Within ML-r2SCAN+rVV10, a (110) slab of orthorhombic Ca₂CuH₅ [#40] is found to have an IP of 4.2 eV.
Within ML-r2SCAN+rVV10, a (10-17) slab of rhombohedral Ba₂Ga₂Te₃ [#166] is found to have an IP of 3.8 eV.
A (0001) slab of rhombohedral RbSc(GeO₃)₂ [#148] was studied in ML-DFT (r2SCAN), where its IP equals 4.6 eV.
A (011) slab of orthorhombic LiPbPaS₄ [#74] was studied in ML-r2SCAN+rVV10, where its IP equals 5.1 eV.
Within ML-DFT (r2SCAN), a (201) slab of orthorhombic Ca₂NbO₄Br [#57] is found to have an IP of 6.2 eV.
Within ML-DFT (r2SCAN), a (112) slab of tetragonal TiO₂ [#137] is found to have an IP of 7.7 eV.
A (11-1) slab of monoclinic LiGaSn₂O₆ [#15] was studied in ML-DFT (r2SCAN), where its IP equals 7.3 eV.
The (100) surface of SrLaGeTaO7 [Imma] was studied in ML-DFT (r2SCAN), where its IP equals 6.1 eV.
A (010) slab of monoclinic InScTe₃ [#9] was studied in ML-DFT (r2SCAN), where its IP equals 5.4 eV.
A (010) slab of orthorhombic CdBeTe₂ [#31] was studied in ML-DFT (r2SCAN), where its IP equals 5.3 eV.
A (10-10) slab of trigonal SrI₂ [#164] was studied in ML-r2SCAN+rVV10, where its IP equals 6.7 eV.
Within ML-DFT (r2SCAN), a (010) slab of monoclinic CdAl₂SiN₄ [#7] is found to have an IP of 5.2 eV.